Machine-learning estimates, not calculations

[ML-estimated r2SCAN+rVV10] Pm3̄m LaB₆ (111) covered by Im3̄m Li (110): work of separation = 1.4 J/m²
[ML-estimated r2SCAN+rVV10] P6₃/mcm Zr₅Ge₃ (101̄0) covered by Pm3̄m ScAl₃ (100): work of separation = 3.12 J/m²
[ML-estimated r2SCAN+rVV10] P6/mmm VB2(10-11) on P63/mcm Sc5Ge3(10-10): work of separation = 3.6 J/m²
[ML-estimated r2SCAN+rVV10] Fm3̄m SnTe (110) covered by Fm3̄m TaN (100) (remark: this method failed a lab check: work of separation): work of separation = 1.12 J/m²
[ML-estimated r2SCAN+rVV10] R3̄c AlF₃ (101̄4) covered by Cc Cu₂SiSe₃ (010): work of separation = 0.64 J/m²
[ML-estimated r2SCAN+rVV10] P4₂/nmc HfO₂ (101) covered by Fm3̄m Co (111) (remark: this method failed a lab check: work of separation): work of separation = 1.42 J/m²
[ML-estimated r2SCAN+rVV10] Fm3̄m Co₂MnSn (100) covered by Pm3̄m LaPb₃ (110): work of separation = 2.47 J/m²
[ML-estimated r2SCAN+rVV10] Pnma Ni₂Si (100) covered by P6̄m2 WC (101̄0): work of separation = 4.16 J/m²
[ML-estimated r2SCAN+rVV10] P6₃/mcm Hf₅Si₃ (0001) covered by P6₃/mmc Re (0001): work of separation = 4.29 J/m²
[ML-estimated r2SCAN+rVV10] Ta (110)/PbF₂ (111) (fluorite structure) interface (remark: this method failed a lab check: a work of adhesion's change between two substrates): work of separation = 1.79 J/m²
[ML-estimated r2SCAN+rVV10] P63mc MoN(11-20) on Pm-3m BaMoO3(110): work of separation = 1.81 J/m²
[ML-estimated r2SCAN+rVV10] Cmcm Pd₃Te₂ (010) covered by I4/mmm Hf₃Te₂ (001): work of separation = 0.71 J/m²
[ML-estimated r2SCAN+rVV10] Cu (001)/Ti-terminated Ti₅Si₃ (0001) (Mn5Si3 structure) interface (remark: this method has passed no lab check, and failed one on pairs that react): work of separation = 3.61 J/m²
[ML-estimated r2SCAN+rVV10] R-3m LiPb(11-20) on Pmc21 AlGaN2(100) [wurtzite (11-20)] (remark: this method failed a lab check: work of separation): work of separation = 1.12 J/m²
[ML-estimated r2SCAN+rVV10] Fm-3m Pd(100) on I41/amd TbPO4(110) (remark: this method failed a lab check: work of separation): work of separation = 0.94 J/m²
[ML-estimated r2SCAN+rVV10] P-3m1 Zr5Te6(11-20) on Fm-3m Ca(111): work of separation = 1.48 J/m²
[ML-estimated r2SCAN+rVV10] R3̄ Mo₃Te₄ (101̄1) covered by P6₃/mmc Lu (0001): work of separation = 2.38 J/m²
[ML-estimated r2SCAN+rVV10] Imm2 Cu2SnTe3(101) on Cmcm FeAl6(001): work of separation = 1.65 J/m²
[ML-estimated r2SCAN+rVV10] C2/c Cu₆Sn₅ (100) covered by Im3̄m Nb (110): work of separation = 3.04 J/m²
[ML-estimated r2SCAN+rVV10] Fm3̄m HfO₂ (110) covered by R3̄m BaGeF₆ (011̄2): work of separation = 0.99 J/m²
[ML-estimated r2SCAN+rVV10] P3₂21 SiO₂ (101̄1) covered by I4/mcm Nb₅Si₃ (110) (remark: this method failed a lab check: work of separation): work of separation = 3.2 J/m²
[ML-estimated r2SCAN+rVV10] Pnma MoO₃ (100) covered by P4/mmm FeNi (100) (remark: this method failed a lab check: work of separation): work of separation = 2.22 J/m²
[ML-estimated r2SCAN+rVV10] Cu3Au(111) on OsO2(110) (rutile structure) (remark: this method has passed no lab check, and failed one on pairs that react): work of separation = 1.71 J/m²
[ML-estimated r2SCAN+rVV10] Pm3̄m LaZn (100) covered by Cmcm HfGe₂ (010): work of separation = 3.06 J/m²
[ML-estimated r2SCAN+rVV10] P3̄1m PbSb₂O₆ (101̄2) covered by Fd3̄m HfMo₂ (100) (remark: this method failed a lab check: work of separation): work of separation = 4.21 J/m²
[ML-estimated r2SCAN+rVV10] Immm V3B4(001) on I-4 Ni3P(110): work of separation = 4.96 J/m²
[ML-estimated r2SCAN+rVV10] P4/mmm Sr₂Nb₅O₉ (001) covered by P6̄2m TaN (112̄0): work of separation = 2.15 J/m²
[ML-estimated r2SCAN+rVV10] Cmc2₁ WP₂ (021) covered by Cmcm NbB (001): work of separation = 3.11 J/m²
[ML-estimated r2SCAN+rVV10] R3̄m Sr₂NI (0001) covered by I222 Ag₂BaSnS₄ (100): work of separation = 0.76 J/m²
[ML-estimated r2SCAN+rVV10] Fe (110)/WSi₂ (110) (molybdenum disilicide structure) interface (remark: this method has passed no lab check, and failed one on pairs that react): work of separation = 4.62 J/m²
[ML-estimated r2SCAN+rVV10] Fm3̄m LiCl (100) covered by Fm3̄m TaC (100) (remark: this method failed a lab check: work of separation): work of separation = 0.38 J/m²
[ML-estimated r2SCAN+rVV10] Pbcn Rh₂O₃ (010) covered by Immm Rb₂PtS₂ (001): work of separation = 0.74 J/m²